Learned estimates of DFT results for materials that may not exist (not calculations)

We ran ML-HSE06 with spin–orbit coupling on the junction between AlGaN (Al content 62.5%) and In0.125Al0.5625Ga0.3125N, coherently strained to (0001)-oriented GaN (remark: this method failed a lab check) and found that its electron barrier from the first layer into the second is -0.5 eV. We ran ML-HSE06 with spin–orbit coupling on the junction between InGaAs (In content 37.5%) and AlAs, coherently strained to (110)-oriented GaAs (remark: this method failed a lab check) and found that its electron barrier from the first layer into the second is 0.4 eV. We ran ML-HSE06 with spin–orbit coupling on the junction between AlSb and InAlSb (In content 6.25%), coherently strained to (110)-oriented AlSb (remark: this method failed a lab check) and found that its electron barrier from the first layer into the second is 0.0 eV. When the junction between In0.25Ga0.75As0.625P0.375 and InAlP (In content 68.75%), coherently strained to (001)-oriented InP is calculated with ML-HSE06 with spin–orbit coupling (remark: this method failed a lab check), the electron barrier from the first layer into the second is 0.5 eV. When the junction between InAlAs (In content 68.75%) and Hg0.0625Cd0.5625Mg0.375Se, coherently strained to (110)-oriented AlP0.125Sb0.875 is calculated with ML-HSE06 with spin–orbit coupling (remark: this method failed a lab check), the electron barrier from the first layer into the second is 0.2 eV. We ran ML-HSE06 with spin–orbit coupling on the junction between InAlP (In content 50%) and GaAsSb (Sb content 12.5%), coherently strained to (110)-oriented GaAs (remark: this method failed a lab check) and found that its electron barrier from the first layer into the second is -0.1 eV. We ran ML-HSE06 with spin–orbit coupling on GaAs0.5Sb0.5/In0.375Ga0.625As on In0.1875Al0.8125As(001) (remark: this method failed a lab check) and found that its electron barrier from the first layer into the second is -0.5 eV. We ran ML-HSE06 with spin–orbit coupling on the junction between InGaAs (In content 43.75%) and InP, coherently strained to (001)-oriented InAs0.375P0.625 (remark: this method failed a lab check) and found that its electron barrier from the first layer into the second is 0.3 eV.